Machine-learning estimates, not calculations

Q: What does ML-HSE06 hybrid DFT give for the Li–Nb complex (Li(Hf)–Nb(Hf)) in Hf1 O2 (space group Pca21, orthorhombic) (remark: shallow levels aren't counted)?
A: The transition level below conduction band (-3/-4) is 1 eV.

Q: What does ML-HSE06 hybrid DFT give for the F–O complex (F(i)–O(i)) in h-BN (remark: shallow levels aren't counted)?
A: The transition level below conduction band (0/-1) is 3.68 eV.

Q: What does ML-estimated HSE06 hybrid DFT give for the Ge–Sn complex (Ge(Al)–Sn(Al)) in rhombohedral perovskite LaAlO3 (remark: shallow levels aren't counted)?
A: The transition level below conduction band (+2/+1) is 0.51 eV.

Q: What does ML-predicted HSE06 hybrid DFT give for the Nb–Ta complex (Nb(Zr)–Ta(Zr)) in monoclinic ZrO2 (space group P21/c, monoclinic) (remark: shallow levels aren't counted)?
A: The transition level below conduction band (0/-1) is 0.47 eV.

Q: What does ML-predicted HSE06 hybrid DFT give for a K-vacancy complex (K(Si)–Va(Si)) in Si (remark: shallow levels aren't counted)?
A: The transition level below conduction band (+1/0) is 0.83 eV.

Task: estimate the ML-predicted HSE06 hybrid DFT result for the Ag–H complex (Ag(Al)–H(i)) in alpha-Al2O3 (remark: shallow levels aren't counted).
Answer: transition level below conduction band (+2/+1) 8.07 eV

Q: What does ML-HSE06 hybrid DFT give for N on O's site next to Sc on Zr's site in HfZrO4 (space group Pc) (an ordered alloy) (remark: shallow levels aren't counted)?
A: The transition level below conduction band (+1/0) is 3.51 eV.

Task: estimate the ML-predicted HSE06 hybrid DFT result for the Mn–Te complex (Mn(Ga)–Te(As)) in As1 Ga1 (remark: shallow levels aren't counted).
Answer: transition level below conduction band (+1/0) 1.26 eV

Task: estimate the estimated HSE06 hybrid DFT result for Be on C's site next to Zn on C's site in C (space group Fd-3m) (remark: shallow levels aren't counted).
Answer: transition level below conduction band (0/-1) 3.26 eV

Q: What does estimated HSE06 hybrid DFT give for the B–Cd complex (B(In)–Cd(In)) in cubic In2O3 (remark: shallow levels aren't counted)?
A: The transition level below conduction band (+2/+1) is 2.37 eV.